Surrogate-model predictions

At the surrogate r2SCAN+rVV10 level, a film of orthorhombic Ag3Sn(021) on tetragonal LaCuOS(101) (remark: this method failed a lab check: work of separation) shows a work of separation of 0.81 J/m².

At the surrogate r2SCAN+rVV10 level, a film of tetragonal NbAs(001) on tetragonal Mo3B2(100) shows a work of separation of 4.69 J/m².